Properties predicted by machine learning:

Crystal & Space group & Functional & Result \\
\hline
CsTmZnSe3 & Cmcm & ML-r2SCAN+rVV10 shifted to the HSE06 gap & birefringence at 589 nm 0.150 \\
LaMnWP2 & I-4m2 & ML-DFT (r2SCAN) & elastic constant (C66) 76.8 GPa \\
ScGa2B6 & Immm & ML-DFT (r2SCAN) & elastic constant (C12) 87 GPa \\
Cu24 Ge1 Pd8 Si3 & Fmmm, #69 & ML-r2SCAN+rVV10 & elastic constant (C12) 140 GPa \\